Surrogate-model predictions

[ML-estimated r2SCAN+rVV10] LuMg(100)/cubic BN(110) (remark: this method failed a lab check: work of separation): work of separation = 2.4 J m-2
[ML-estimated r2SCAN+rVV10] Sr(001) on PdCoO2(01−11) (remark: this method has passed no lab check, and failed one on pairs that react): work of separation = 2.8 J m-2
[ML-estimated r2SCAN+rVV10] Pm-3m VIr3(111) on P-3m1 PtTe2(0001): work of separation = 2 J m-2
[ML-estimated r2SCAN+rVV10] Y2C3(100)/AlInP2(001) [zincblende (100)] (remark: this method failed a lab check: work of separation): work of separation = 2.2 J m-2